Values estimated by a neural network for real and hypothetical materials (not first-principles results)

[ML-r²SCAN+rVV10] amorphous Zr52Y26Al13P9 oxide (remark: a learned potential made the glass): mean bond distance = 2.118 angstrom
[ML-r²SCAN+rVV10] Si0.77Al0.19La0.04Ox glass (remark: a learned potential made the glass): mean bond distance = 1.706 angstrom
[ML-r²SCAN+rVV10] Sn0.62Si0.21Zn0.11Al0.06Ox glass (remark: a learned potential made the glass): mean bond distance = 1.973 angstrom
[ML-r²SCAN+rVV10] SiHfOx glass (Si:Hf = 83:17) (remark: a learned potential made the glass): mean bond distance = 1.707 angstrom